Estimated by a model fitted to DFT

Compound & Functional & Remark & Result \\
\hline
P6/mmm ThNi2(10-11) on Fm-3m TiN(100) & ML-r²SCAN+rVV10 & - & work per unit area to separate the interface into two free surfaces 1.9 J/m² \\
TiN(001) on Pb-terminated PbTiO$_3$(100) & ML-r²SCAN+rVV10 & this method failed a lab check: a work of adhesion's change between two substrates & reversible work per unit area to separate the interface into two free surfaces 0.66 J/m² \\
fcc Ag(100)/chalcopyrite CuBS$_2$(110) interface & ML-r²SCAN+rVV10 & this method failed a lab check: work of separation & work per unit area to separate the interface into two free surfaces 0.76 J/m² \\
cubic CoSi$_2$(110)/cubic PdCu$_3$(110) interface & ML-r²SCAN+rVV10 & - & work per unit area to separate the interface into two free surfaces 3.54 J/m² \\
Fm-3m Pt(111) on F-43m CuI(111)A & ML-r²SCAN+rVV10 & this method failed a lab check: work of separation & work per unit area to separate the interface into two free surfaces 1.31 J/m² \\
rock-salt NiO(100)/cubic Mg$_2$Sn(110) interface & ML-r²SCAN+rVV10 & - & work per unit area to separate the interface into two free surfaces 0.7 J/m² \\
Fm-3m KBr(100) on C2/m SrBi2O4(100) & ML-r²SCAN+rVV10 & - & work per unit area to separate the interface into two free surfaces 0.23 J/m² \\
tetragonal Zr$_5$Te$_4$(110)/monoclinic NbAs$_2$(001) interface & ML-r²SCAN+rVV10 & - & work per unit area to separate the interface into two free surfaces 1.5 J/m² \\
hexagonal WC(11$\bar{2}$0)/CsCl-type SmRh(111) interface & ML-r²SCAN+rVV10 & - & work per unit area to separate the interface into two free surfaces 3.86 J/m² \\
B2 HoRh(110)/tetragonal Hf$_3$Te$_2$(001) interface & ML-r²SCAN+rVV10 & - & work per unit area to separate the interface into two free surfaces 1.13 J/m² \\
tetragonal Nb$_4$N$_5$(100)/orthorhombic NbB(010) interface & ML-r²SCAN+rVV10 & - & work per unit area to separate the interface into two free surfaces 3.3 J/m² \\
orthorhombic InPO$_4$(011)/tetragonal AgTcO$_4$(001) interface & ML-r²SCAN+rVV10 & - & work per unit area to separate the interface into two free surfaces 0.89 J/m² \\
Cd(0001) on α-cristobalite-structured SiO$_2$(111) & ML-r²SCAN+rVV10 & this method failed a lab check: a work of adhesion's change between two substrates & reversible work per unit area to separate the interface into two free surfaces 0.38 J/m² \\
CaCu5-type YCo$_5$(10$\bar{1}$0)/B2 ErMg(100) interface & ML-r²SCAN+rVV10 & - & work per unit area to separate the interface into two free surfaces 3.77 J/m² \\
fcc Ac(111)/bcc Ta(111) interface & ML-r²SCAN+rVV10 & - & work per unit area to separate the interface into two free surfaces 2.78 J/m² \\
I-4 ZnAl2Se4(100) on Ibam Na3AgO2(001) & ML-r²SCAN+rVV10 & - & work per unit area to separate the interface into two free surfaces 0.43 J/m² \\